| formula | symmetry | system | functional | ΔE_f [eV] |
|---|---|---|---|---|
| Ge1 O4 Te1 | #141 | neutral v_O defect, O-rich regime | ML-r2SCAN+U | 3.03 |